Machine-learning estimates, not calculations

1. HfO2 (Pca21), interstitial Li immediately neighbouring substitutional Si on the Hf site: ML-predicted HSE06 defect-pair binding energy for Si_Hf(+1) + Li_i(+1) → Si_Hf–Li_i(+2) 0.62 eV
2. 4H-SiC, interstitial K next to interstitial Ni: surrogate HSE06 binding energy of the pair in charge state 0 0.86 eV